NbS₂Br₂ (C2/m) by ML-r2SCAN => r2SCAN gap without the coupling 1.6 eV
K₄Au₃Br (R3̄m) by ML-r2SCAN => r2SCAN gap without the coupling 1.3 eV
Ca2I3Br (C2/m) by ML-r2SCAN => r2SCAN gap without the coupling 4.1 eV
C₁₈H₁₃NPd (C2/c) by ML-r2SCAN => r2SCAN gap without the coupling 2.4 eV